Machine-learning estimates, not calculations

MoC (10-11) deposited on FePt (101) / ML-estimated r2SCAN+rVV10 / interfacial work of separation 3.45 J/m^2
Cmcm HfGe2(010) on F-43m TiPtSn(110) / ML-estimated r2SCAN+rVV10 (remark: this method failed a lab check: work of separation) / interfacial work of separation 2.71 J/m^2
TlF (100) deposited on KF (100) / ML-estimated r2SCAN+rVV10 / interfacial work of separation 0.25 J/m^2
Pnma Pt2Ge3(201) on Pnma MoGe2(101) / ML-estimated r2SCAN+rVV10 / interfacial work of separation 2.58 J/m^2